Output of a DFT surrogate for real and hypothetical materials (not simulated directly).

Crystal, Space group, Functional, Result
Ni₃Pt₅, "Cmmm, #65", ML-r²SCAN, states at Fermi level 1.10 per eV per atom
Zn₈TeS₇, "F4̄3m, #216", ML-HSE, magnetic moment 0.000 μB/atom
Pt₂Sn₃, "P6₃/mmc, #194", ML-r²SCAN, interband ε2 (0.75 eV) 39.1
Mn₄AlIn₄Ge₂C₂, "P3̄m1, #164", ML-r²SCAN, mean sound speed 2.98 km/s
AmZrSe2, P-4m2, ML-r2SCAN+rVV10, interband ε2 (1 eV) 17.3
tetragonal ThOTe (001)/tetragonal CaHI (001) stack, -, ML-r2SCAN+rVV10 with HSE06 band edges, conduction offset (film less substrate) -2.08 eV
AgCo3Ga2S8, Imm2, ML-r²SCAN, spin polarisation of current 71 %
YCrAsO₆, "Pna2₁, #33", ML-r2SCAN+U shifted to the HSE06 gap, estimated onset above band gap 0.055 eV
Gd₂Y₂In₂PI₃, "P3m1, #156", ML-r2SCAN+rVV10, longitudinal sound speed 3.08 km/s
La₂VIr₄Sb₃, "P4̄m2, #115", ML-r²SCAN, estimated band gap with spin-orbit coupling 0.00 eV
AgZnGa, "P6̄m2, #187", ML-r²SCAN, resistivity times mean free path along best axis 9.1 ×10⁻¹⁶ Ω m²
"X₁-La₂SiO₅ (010) grown on SiO₂ (001) [P4₁2₁2], coincidence cell 2", -, ML-r2SCAN+rVV10, shortest distance across 1.60 Å